Compound & Symmetry & Theory & ρ(300 K) [μΩ·cm] \\
\hline
CoIn2 & C2/c & ML-r²SCAN & 42.8 \\
Zn$_3$Mn & #139 & ML-GGA-PBEsol & 16.7 \\
La5CuNi11Au3 & Pmm2 & ML-r²SCAN & 48 \\
BiPt$_2$S & #129 & ML-r²SCAN & 47 \\
Cu$_{11}$InMn$_3$Ho & #160 & ML-r²SCAN & 32.7 \\
Nb$_2$ZrC$_3$ & #71 & ML-r²SCAN & 24.0 \\
PdIrB & #43 & ML-r²SCAN & 35.7 \\
MoNi$_{12}$Al$_3$Ho$_6$ & #164 & ML-r²SCAN & 81 \\
TiNbN & #65 & ML-r²SCAN & 23.1 \\
InV$_2$Ge & #194 & ML-r²SCAN & 51 \\
Au$_3$ZnBa & #12 & ML-r²SCAN & 41.3 \\
Ga$_2$Sr & #194 & ML-r²SCAN & 39.8 \\
GaSc$_2$S$_4$ & #227 & ML-r²SCAN & 65 \\
PtNi$_2$Al$_6$ & #115 & ML-r²SCAN & 8.8 \\
Hf$_{10}$C$_6$As$_5$ & #10 & ML-r²SCAN & 23.8 \\
Sc$_3$C & #166 & ML-r²SCAN & 64 \\